Estimates, from a fitted model

Columns: ML-estimated band gap [electron-volts]; ML-estimated Young modulus [GPa]; ML-estimated melting temperature [kelvin]; ML-estimated bulk modulus [GPa]
InCuSe1.45S0.55: 1.10 62 1198 59
CoLa(SeO$_{3}$)$_{3}$: 3.59 66 1025 52
rubidium gallium telluride RbGaTe$_{2}$: 1.70 25.6 1012 17.7
cesium barium hydride CsBaH$_{3}$: 4.13 26.7 921 14.9
La$_{2}$Be$_{2}$Te$_{4}$O: 1.60 68 1498 47.6
Sr2CoNa2(SeO)2: 1.94 69 1408 49.5
TlAsP2S6 [P21]: 2.36 26.0 722 18.2
SrCu$_{2}$SiS$_{4}$: 3.05 78 1328 73
Cs2GeF4Br1.95I0.05: 4.17 15.5 654 12.9
niobium nitride Nb$_{3}$N$_{5}$: 1.40 363 2077 287
Cd$_{3}$Se$_{4}$Tl$_{2}$: 1.70 35.8 1010 30.2
SiS$_{1.75}$Se$_{0.25}$: 3.08 22.7 1009 16.4
barium bismuth oxide Ba$_{3}$Bi$_{4}$O$_{9}$: 2.64 62 1303 40.7
CsNa1.97K0.03Sb: 0.79 20.6 851 18.5
silver selenide Ag$_{0.3}$Se$_{0.7}$: 1.17 32.4 672 33.6
Ga$_{2}$Se$_{4}$Sr: 2.93 52 1290 34.5